At the ML model of the study of adsorption in HSE06+D4 (starting from r2SCAN's structures) level, a (013)-oriented surface of BaPd5Ge2 in Immm, No. 71 shows a HSE06+D4 adsorption energy of sulfur of -1.81 eV.
At the ML-r2SCAN meta-GGA level, a (0001)-oriented surface of Pb3Ti2Zr4N4 in P63/mmc, No. 194 shows a workfunction of 4.63 eV.
At the ML-r2SCAN+U level, a (20-25)-oriented surface of Cs4ZnN2 in R-3m, No. 166 shows a surface energy per unit area of 0.15 J m-2.
At the ML-r2SCAN meta-GGA level, the Mg–Zr exchange defect in Mg2ZrO4 in Pnma, No. 62 (charge: 0) shows a swap energy ΔE_swap for two nearby atoms of 1.22 eV.
At the ML-r2SCAN meta-GGA level, NaRbPbF6 in P-31c, No. 163 shows a hole effective mass m_h* of 30.8 m₀.
According to ML-r2SCAN meta-GGA, Zn2P2O7 in C2/c, No. 15 has a formation energy per atom of -2.19 eV atom⁻¹.
According to ML-RPBE, the (001) surface of CaNiGeH in P4/nmm has a ΔE_H (RPBE) of 0.09 eV.
According to ML-r2SCAN+rVV10, glassy Si0.55Al0.35Ca0.1O0.69N0.69 (remark: a learned potential made the glass) has a Young's modulus of 161 GPa.